These calculated values have been blurred a little, so none is exact.

The approximate DFT-r2SCAN highest TS energy among impurity hops for diffusion of the Ag_{Au}-V_{Au} complex in Au (Fm-3m, cubic, fcc) is about 0.7 eV.
Q: What is the approximate r²SCAN+rVV10 interface separation energy for the tetragonal BaCu2O2(100)/rhombohedral ZnSnF6(01-12) interface? A: about 0.4 J m⁻².
In the case of a pair made of F replacing O and a La monovacancy (F_{O}–V_{La}) in A-La2O3 (remark: F_O–v_La can rearrange into a lower defect), the metastable trap depth E_c − E_t (−/2−) from approximate DFT-HSE06 is about 4.84 eV.
In the case of interstitial Cl diffusion in SiC (P63mc, hexagonal, 4H, q = +1), the (0 0 1) in-plane migration barrier from approximate DFT-HSE06 is 1.53 eV.
For Si0.5Ge0.5 on Ge(001) with a substitutional Ga impurity (Ge or Si site) at the interface (1.55×10¹⁴ cm⁻²) (remark: the alloy is an ordered stand-in), we find the approximate DFT-r2SCAN interfacial segregation energy (Ge bulk reference) to be about 0.03 eV.
According to approximate r²SCAN (VASP, relaxed), the shift in the Schottky barrier for electrons for wide sample 2 of the junction between Si0.5Ge0.5 and amorphous Ti0.50(Si,Ge)0.50 with Se in place of Si in atomic plane 1 (site 6, coordination 3 Ti + 3 Si) equals about -0.06 eV.
Checked the approximate r²SCAN+rVV10 with HSE06 band edges band offset CBM(MgI2) − CBM(TiNBr) for MgI2 on TiNBr and got 2.99 eV.
Question: For a pair made of Zn on a lattice site and a Ni interstitial (Zn_{Si}–Ni_{i}) in c-Si, what is the binding energy (neutral defects, > 0 is attractive) in approximate DFT-HSE06? Answer: 1.04 eV.
Question: For a pair made of C replacing O and Y replacing Zr (C_{O}–Y_{Zr}) in hafnium zirconium oxide HfZrO4 (Pc, monoclinic, ordered alloy phase), what is the trap depth E_c − E_t (2−/3−) in approximate DFT-HSE06? Answer: 1.9 eV.
With exchange and correlation described by approximate r²SCAN+rVV10 with HSE06 band edges, the band offset VBM(ZnS) − VBM(Pr2O2S) for the cubic ZnS(110)/trigonal Pr2O2S(01-11) interface (remark: 4f levels left out) is about 0.61 eV.
According to approximate DFT-r2SCAN, the segregation energy per defect for a Σ5(310) grain boundary in Mo with O at interstitial site 3, substitutional C at the loose site and substitutional O at the tight site equals about -2.1 eV.
For a pair made of Se on a lattice site and a N interstitial (Se_{Si}–N_{i}) in diamond cubic Si (Fd-3m, cubic), we find the approximate DFT-HSE06 binding energy (Fermi energy at mid-gap, > 0 is attractive) to be 1.7 eV.
